Surrogate-model predictions

Q: What does ML-r2SCAN+rVV10 give for a film of cubic ScAl3(100) on L12 ThRh3(100)?
A: The ideal work of separation is 6.61 J m⁻².

Q: What does ML-r2SCAN+rVV10 give for a film of cubic PdCu3(111) on half-Heusler YNiSb(100) (remark: this method failed a lab check: work of separation)?
A: The ideal work of separation is 2.39 J m⁻².

Q: What does ML-r2SCAN+rVV10 give for a film of tetragonal HfH2(101) on hexagonal TiB2(0001)?
A: The ideal work of separation is 4.03 J m⁻².

Q: What does ML-r2SCAN+rVV10 give for a film of hexagonal AuSn(10-10) on cubic Rb3AuO(100) (remark: this method failed a lab check: work of separation)?
A: The ideal work of separation is 0.84 J m⁻².

Q: What does ML-r2SCAN+rVV10 give for a film of orthorhombic CoGe2(110) on orthorhombic ZnCl2(100) (remark: this method failed a lab check: work of separation)?
A: The ideal work of separation is 0.96 J m⁻².

Task: estimate the ML-r2SCAN+rVV10 result for a film of body-centered cubic Mo(110) on tetragonal Ni3P(100).
Answer: ideal work of separation 4.34 J m⁻²

Q: What does ML-r2SCAN+rVV10 give for a film of GdFeO3-type SrRuO3(010) on hexagonal close-packed Os(10-10)?
A: The ideal work of separation is 3.98 J m⁻².

Task: estimate the ML-r2SCAN+rVV10 result for a film of hexagonal YGa2(10-11) on orthorhombic SnS(100) (remark: this method failed a lab check: work of separation).
Answer: ideal work of separation 0.79 J m⁻²

Q: What does ML-r2SCAN+rVV10 give for a film of rhombohedral AlF3(10-14) on cubic Tl2PtCl6(110)?
A: The ideal work of separation is 0.56 J m⁻².

Q: What does ML-r2SCAN+rVV10 give for a film of hexagonal TaB2(0001) on hexagonal MoP(10-10)?
A: The ideal work of separation is 4.57 J m⁻².

Task: estimate the ML-r2SCAN+rVV10 result for a film of D03 LaMg3(100) on monoclinic TaON(100) (remark: this method failed a lab check: work of separation).
Answer: ideal work of separation 2.33 J m⁻²

Q: What does ML-r2SCAN+rVV10 give for a film of body-centered cubic Na(111) on face-centered cubic Al(111)?
A: The ideal work of separation is 0.8 J m⁻².

Q: What does ML-r2SCAN+rVV10 give for a film of tetragonal HfH2(112) on cubic ZrIr3(110)?
A: The ideal work of separation is 4.16 J m⁻².

Q: What does ML-r2SCAN+rVV10 give for a film of orthorhombic TiSi(210) on face-centered cubic Pb(100)?
A: The ideal work of separation is 1.26 J m⁻².

Q: What does ML-r2SCAN+rVV10 give for I4/mmm Ba4Sb2O(001) on R-3c Al2O3(11-23)?
A: The ideal work of separation is 1.55 J m⁻².

Q: What does ML-r2SCAN+rVV10 give for F-43m BN(110) on P42/nmc HfO2(001)?
A: The ideal work of separation is 1.47 J m⁻².

Q: What does ML-r2SCAN+rVV10 give for a film of cubic LuPd(110) on cubic Ir(100)?
A: The ideal work of separation is 4.65 J m⁻².

Q: What does ML-r2SCAN+rVV10 give for a film of cubic TaIr3(110) on fluorite-type PtIn2(111)?
A: The ideal work of separation is 3.5 J m⁻².

Q: What does ML-r2SCAN+rVV10 give for a film of cubic CoAl(111) on cubic RbAu(110) (remark: this method failed a lab check: work of separation)?
A: The ideal work of separation is 1.67 J m⁻².

Q: What does ML-r2SCAN+rVV10 give for a La(111)/B-terminated TaB2(0001) stack (remark: this method has passed no lab check, and failed one on pairs that react)?
A: The ideal work of separation is 3.77 J m⁻².

Task: estimate the ML-r2SCAN+rVV10 result for a film of orthorhombic Ba2In2O5(100) on orthorhombic BaCeO3(001).
Answer: ideal work of separation 1.97 J m⁻²

Q: What does ML-r2SCAN+rVV10 give for P63/mmc LiO(0001) on R-3 CaSnO3(0001)?
A: The ideal work of separation is 1.59 J m⁻².

Task: estimate the ML-r2SCAN+rVV10 result for a film of tetragonal TiAlN2(001) [rock salt (100)] on orthorhombic Ti6Ge5(110).
Answer: ideal work of separation 2.3 J m⁻²

Task: estimate the ML-r2SCAN+rVV10 result for F-43m CuBr(110) on I4/mmm Na2HgO2(110).
Answer: ideal work of separation 0.38 J m⁻²

Q: What does ML-r2SCAN+rVV10 give for a film of cubic Ir(100) on hexagonal TlInS2(0001) (remark: this method failed a lab check: work of separation)?
A: The ideal work of separation is 1.3 J m⁻².

Q: What does ML-r2SCAN+rVV10 give for a film of CrSi2-type NbGe2(10-10) on rhombohedral Pt3Te4(0001)?
A: The ideal work of separation is 1.35 J m⁻².

Task: estimate the ML-r2SCAN+rVV10 result for I41md NbP(001) on I41/a SrWO4(001) (remark: this method failed a lab check: work of separation).
Answer: ideal work of separation 1.59 J m⁻²

Q: What does ML-r2SCAN+rVV10 give for Cmcm VB(001) on Fd-3m SrPd2(100)?
A: The ideal work of separation is 3.06 J m⁻².

Q: What does ML-r2SCAN+rVV10 give for a film of hexagonal Nb3Te4(10-10) on γ-Sr2GeSe4(100) (remark: this method failed a lab check: work of separation)?
A: The ideal work of separation is 0.78 J m⁻².

Q: What does ML-r2SCAN+rVV10 give for a film of face-centered cubic Pb(111) on hexagonal TaS2(0001)?
A: The ideal work of separation is 0.92 J m⁻².

Task: estimate the ML-r2SCAN+rVV10 result for R-3m PtCoO2(11-20) on P21/m MoTe2(001).
Answer: ideal work of separation 1.07 J m⁻²

Q: What does ML-r2SCAN+rVV10 give for a film of cubic C(110) on cubic RbBr(110)?
A: The ideal work of separation is 0.42 J m⁻².